Machine-learning estimates, not calculations

Formula; Symmetry; System; Functional; E_bind (Ag_Si⁰ + Be_Si⁰ -> (Ag_Si-Be_Si)⁰, positive if bound) [eV]
4H-silicon carbide; No. 186; Be_Si–Ag_Si pair; surrogate HSE06; 0.99